# ML estimates for known or invented materials (not simulated directly)

Compound  Space group  System  Method  Remark  Result
hexagonal Zr$_3$S$_3$C$_5$  P6$_3$/mmc  neutral vacant S site, sulfur-rich environment  ML-r²SCAN  -  E$_{form}$ 3.4 eV
YCuO$_2$(10$\bar{1}$0) (P6$_3$/mmc)/AlN(10$\bar{1}$0) (P6$_3$mc) heterointerface, fit 2  -  -  ML-r2SCAN+rVV10 with HSE06 band edges  -  valence band offset of YCuO$_2$ with respect to AlN 0.7 eV
cubic Ba$_3$BiGa  Pm$\bar{3}$m  (110) facet  ML-r²SCAN  -  work function Φ 1.9 eV
Ba2TeSiO6  P312  -  ML-r2SCAN+U  -  hole effective mass 2.1 m₀
triclinic V$_2$SiO$_6$  P1  -  ML-r2SCAN+U and HSE06  -  ε$_{inf}$ 4.6
hexagonal ZrTi$_3$C$_4$  P6$_3$cm  (11$\bar{2}$0) facet  ML-RPBE  -  DFT (RPBE) adsorption energy for H* -1.0 eV
glassy Cu$_{45}$Ti$_{14}$Nb$_{12}$B$_{29}$  -  -  ML-r²SCAN  a learned potential made the glass  mass density 7.1 g/cm³
monoclinic Ga$_6$Al$_5$  C2/m  (101) facet  ML-RPBE  -  RPBE adsorption energy of CH$_3$ 0.8 eV
tetragonal Ba$_3$In$_2$O$_6$  I4/mmm  Co dopant on an In site  ML-r2SCAN with HSE06 band edges  further charges may be stable  (0/−) charge transition level above the VBM 1.9 eV
tetragonal Mg$_2$Cd$_7$Te$_3$SeS$_5$  P$\bar{4}$m2  -  ML-r2SCAN+rVV10  -  formation enthalpy -0.8 eV per atom
Ge$_{34}$Si$_{11}$As$_{14}$Se$_{29}$S$_{12}$ glass  -  -  an ML model of a learned potential  -  mass density 4.0 g/cm³
La2Zr  C2/m  (001) surface  ML-r²SCAN  -  work function Φ 2.9 eV
hexagonal CsSnPd  P6$_3$mc  -  ML-HSE06  -  predicted band gap 0.0 eV
rhombohedral Al$_2$B$_3$  R$\bar{3}$m  (10$\bar{1}$1) facet  ML-RPBE  -  DFT (RPBE) adsorption energy for H* -0.4 eV
YB12 on GaN(10-10)  -  -  ML-r2SCAN with HSE06 band edges  this method failed a lab check  Schottky barrier to the conduction band 0.7 eV
amorphous Ta61Hf39 oxide  -  -  ML-r2SCAN+rVV10  a learned potential made the glass  mass density 8.3 g/cm³
trigonal SrMgZnTeO$_6$  P$\bar{3}$  -  ML-r²SCAN  -  CBM effective mass 0.4 m₀
orthorhombic MgIn$_2$P$_2$S  Imm2  -  ML-HSE06  -  predicted band gap 2.0 eV
fersmite (CaNb$_2$O$_6$)  -  N dopant on an O site  ML-r2SCAN with HSE06 band edges  further charges may be stable  (0/−) charge transition level above the VBM 2.0 eV
tetragonal MnHg$_2$O$_4$  I4$_1$/a  native Mn interstitial  ML-HSE06  further charges may be stable  (+/0) charge transition level above the VBM 1.9 eV
Y(0001)/PbI$_2$ monolayer  -  -  ML-r2SCAN+rVV10  -  W$_{ad}$ (unrelaxed) 3.1 J m⁻²
tetragonal LaOsAu$_3$  P4/mmm  -  ML-r2SCAN+rVV10  -  shear modulus G 34 GPa
monoclinic Y$_5$HoTi$_2$Te$_8$  C2/m  -  ML-HSE06  4f levels left out  predicted band gap 0.0 eV
Be3CdSe4  Pmn21  Se on Cd's site  ML-r2SCAN+rVV10 with HSE06 band edges  further charges may be stable  (+/0) charge transition level above the VBM 0.7 eV